Task: estimate the ML-r2SCAN+rVV10 result for amorphous B$_{40}$Fe$_{31}$H$_{29}$ (2.004 g/cm3) (remark: a learned potential made the glass).
Answer: E$_{form}$ 0.19 eV atom⁻¹

Q: What does ML-r2SCAN+rVV10 give for SrCu$_{2}$O$_{2}$ (100) on a NiSi (011) substrate (remark: this method failed a lab check)?
A: The work per unit area to separate the interface into two free surfaces is 2.12 J/m2.

Q: What does ML-HSE06 give for $\mathrm{N_{S}}$ in Ag$_{2}$BeGeS$_{4}$ in I$\bar{4}$, No. 82 (remark: further charges may be stable)?
A: The (0/-1) CTL above the VBM is 0.51 eV.

Task: estimate the ML-r2SCAN result for a dilute Pd solute in Zr in P63/mmc.
Answer: ΔH$_{sol}$ (elemental solute reference) -0.47 eV

Q: What does ML-r2SCAN give for Y$_{5}$Pd$_{4}$ in C2/m, No. 12?
A: The plasma frequency is 2.74 eV.

Q: What does ML-r2SCAN+rVV10 with HSE06 band edges give for the CuBr (110)/InAs (110) heterointerface?
A: The valence band step from InAs to CuBr is -0.42 eV.

Q: What does ML-HSE06 with spin–orbit coupling give for the In$_{0.5}$Al$_{0.0625}$Ga$_{0.4375}$As/InSb heterojunction on a (110) In$_{0.625}$Al$_{0.375}$As substrate (remark: this method failed a lab check)?
A: The valence band step from InSb to In$_{0.5}$Al$_{0.0625}$Ga$_{0.4375}$As is -1.18 eV.

Q: What does ML-r2SCAN give for a (010)-oriented CsZnAlTe$_{3}$ surface in P2$_{1}$/c, No. 14?
A: The E$_{surf}$ is 0.12 J/m2.

Task: estimate the ML-r2SCAN result for LaBi$_{3}$O$_{6}$ in P$\bar{4}$, No. 81.
Answer: predicted energy band gap 2.54 eV

Q: What does ML-DD-r2SCANH with spin-orbit coupling give for cesium tungstate (Cs$_{2}$WO$_{4}$) in Pnma, No. 62?
A: The predicted energy band gap is 8.57 eV.

Task: estimate the ML-r2SCAN+U result for the (10$\bar{1}$) surface of calcium oxide (CaO) in C2/c, No. 15 (from the bulk band edges).
Answer: IP 4.39 eV

Task: estimate the ML-r2SCAN result for YBi$_{2}$AlO$_{6}$ in R3, No. 146.
Answer: electronic contribution to the dielectric constant from r2SCAN 5.22

Task: estimate the ML-r2SCAN+rVV10 result for HfB$_{2}$ (10$\bar{1}$1) on a Bi$_{2}$GeTe$_{4}$ (0001) substrate, lattice match 2 (remark: this method failed a lab check).
Answer: work per unit area to separate the interface into two free surfaces 0.86 J/m2

Task: estimate the ML-r2SCAN result for the largely disordered LaRe/a-ZrO$_{2}$ interface (remark: a learned potential made the glass; this method failed a lab check).
Answer: effective workfunction Φ$_{eff}$ 3.46 eV

Q: What does ML-r2SCAN give for AlAg17SnTe16 in Cccm?
A: The plasma frequency is 1.77 eV.

Task: estimate the ML-r2SCAN result for LaC$_{2}$/Si (110), with segregated Se.
Answer: areal energy density of the interface -0.12 J/m2

Task: estimate the ML-HSE06 result for Cs2NaPa3Fe3O15 in P1.
Answer: predicted energy band gap 1.62 eV

Q: What does an ML model of a learned potential give for amorphous SrO/Ta$_{2}$O$_{5}$-doped SiO$_{2}$ (11.3 mol% SrO and 2.6 mol% Ta$_{2}$O$_{5}$)?
A: The ρ is 2.72 g/cc.

Task: estimate the ML-r2SCAN result for CaAl$_{3}$SiO$_{6}$(BO$_{3}$) in Pnma, No. 62.
Answer: effective mass of electrons 0.50 m₀

Q: What does ML-r2SCAN give for Fe in the Ru matrix (T = 600 K)?
A: The GB segregation free energy is -0.28 eV.

Q: What does ML-r2SCAN give for the (110) surface of RbSbSiO5 in Pna21?
A: The E$_{surf}$ is 1.07 J/m2.

Q: What does ML-r2SCAN give for Co$_{3}$Rh$_{3}$Ga$_{2}$ in Immm, No. 71?
A: The plasma frequency is 4.42 eV.

Q: What does ML-r2SCAN give for a (10$\bar{1}$2)-oriented CaCuSn surface in P$\bar{6}$m2, No. 187?
A: The E$_{surf}$ is 0.81 J/m2.

Q: What does ML-r2SCAN with HSE06 band edges give for TiFe$_{2}$/Ge (111) (remark: this method failed a lab check)?
A: The n-type SBH is 0.44 eV.